# A fitted model's guesses for materials that may not exist (not simulated directly)

According to ML-r2SCAN+rVV10 with HSE06 band edges, Al3Sc(111) on YF3(111) (β-YF3 structure) has an n-type barrier height of 3.38 eV.
According to ML-r2SCAN+rVV10 with HSE06 band edges, Os (0001) deposited on MgO (110) has an n-type barrier height of 3.18 eV.
According to ML-r2SCAN+rVV10 with HSE06 band edges, Na (110) deposited on CaO (110) has an n-type barrier height of 1.45 eV.
At the ML-r2SCAN+rVV10 with HSE06 band edges level, K (110) deposited on ZrO2-terminated BaZrO₃ (001) shows an n-type barrier height of 0.03 eV.
According to ML-r2SCAN+rVV10 with HSE06 band edges, Cu (111) deposited on tetragonal zirconia-structured ZrO₂ (101) has an n-type barrier height of 1.67 eV.
According to ML-r2SCAN+rVV10 with HSE06 band edges, NiAl (110) deposited on NaTaO₃ (120) has an n-type barrier height of 0.03 eV.
At the ML-r2SCAN+rVV10 with HSE06 band edges level, Mo (110) deposited on Sr-terminated SrHfO₃ (010) shows an n-type barrier height of 1.75 eV.
According to ML-r2SCAN+rVV10 with HSE06 band edges, V (110) deposited on MgSiN₂ (100) has an n-type barrier height of 2.52 eV.